Rough figures, taken from calculations and perturbed at random

HfZrO4 (Pc), N_O-Ta_Hf complex, an ordered alloy / approximate HSE06 (remark: some electrons of N_O–Ta_Hf(-5) may be the host's own; N_O–Ta_Hf(-5) may not be converged; some electrons of Ta_Hf(-4) may be the host's own) / fixed-charge binding energy for N_O(-1) + Ta_Hf(-4) → N_O–Ta_Hf(-5) -0.7 eV
wurtzite GaN (P63mc), C at a site normally held by N with C at a site normally held by Ga as its nearest neighbour / approximate HSE06 (remark: the host may rearrange around C_Ga–C_N(+3)) / ε(+3/+1) − E_V 1.35 eV
α-Al2O3, Ga_Al-Si_Al complex / approximate HSE06 (remark: some electrons of Ga_Al–Si_Al(-3) may be the host's own; some electrons of Ga_Al(-2) may be the host's own) / energy released by the reaction Ga_Al(-2) + Si_Al(-1) → Ga_Al–Si_Al(-3) 0.61 eV
α-quartz SiO2 (P3221), C on O's site next to N on O's site / approximate HSE06 (remark: C_O–N_O(+3) may not be converged; the host may rearrange around C_O–N_O(+3)) / equilibrium binding energy at the valence band's top 3.61 eV
HfO2, -2 state of C interstitial, polar orthorhombic / approximate r2SCAN / diffusion barrier (along [0 0 1]) 0.68 eV
3C-SiC, vacant silicon site beside a vacancy on the carbon site / approximate HSE06 (remark: v_Si can rearrange into a lower defect) / charge-neutral pair binding energy 3.77 eV
wurtzite AlN (P63mc), Si_Al-Zr_Al complex / approximate HSE06 (remark: the host may rearrange around Si_Al–Zr_Al(-1)) / depth of the 0/-1 level below the CBM 0.82 eV
zinc-blende GaAs, first-neighbour pair formed by a single Si atom replacing As and Si occupying one As site / approximate HSE06 / energy gain upon Si_As(-1) + Si_As(-1) → Si_As–Si_As(-2) -0.43 eV
beta-Si3N4, O_N-V_N pair / approximate HSE06 (remark: the host may rearrange around O_N–v_N(-3); the host may rearrange around O_N–v_N(-4); O_N–v_N(-4) may not be converged) / -3/-4 transition level relative to the CBM (downward) 1.02 eV
silicon, complex of substitutional antimony on the silicon sublattice and the silicon vacancy / approximate HSE06 / binding energy of the complex formed via Sb_Si(+1) + v_Si(-1) → Sb_Si–v_Si(0) 1.62 eV
rhombohedral LaAlO3 (R-3c), single La vacancy directly beside a single O vacancy / approximate HSE06 / thermodynamic 0/-1 level above the valence band 0.83 eV
In2O3, As(i) [+5], bixbyite / approximate r2SCAN (remark: r2SCAN's barrier changed by -0.31 eV from the smaller supercell to the larger, so it may not be converged in the cell's size; In r2SCAN a form with the displaced host atom further from the guest, or the host further rearranged, lies up to 0.2 eV below the lowest compact form) / rate-limiting migration barrier (in all three dimensions) 1.02 eV